compound, space group, system, theory, remark, result
tetragonal Fe2NiRh5 (211), I4/mmm, -, ML-r²SCAN, -, surface energy γ 2.43 J m⁻²
monoclinic SnCrO4 (010), P21/c, -, ML-r2SCAN+rVV10, -, workfunction 6.53 eV
Cr3Si2P8, C2221, -, ML-r2SCAN+U, -, shear modulus 101 GPa
tetragonal SrCaSe2, P4/nmm, lutetium dopant on a calcium site, ML-HSE06, further charges may be stable, (+/0) defect level above the top of the valence band 3.00 eV
cubic Si(110)/trigonal SrZn2As2(10-11), -, -, ML-r2SCAN+rVV10 with HSE06 band edges, -, VBO (film relative to the substrate) -0.30 eV
C15H22O, P21, (310) surface, ML-r2SCAN+rVV10, -, VBM depth below vacuum 4.96 eV
"orthorhombic Zn2SnO4(010) [spinel (110)]/rhombohedral Y2C(0001) interface, lattice match 2", -, -, ML-r2SCAN+rVV10, this method failed a lab check, separation work 4.32 J m⁻²
RbNa2Cs3Cl6, C2/m, -, ML-r2SCAN+rVV10, -, formation enthalpy -2.21 eV atom⁻¹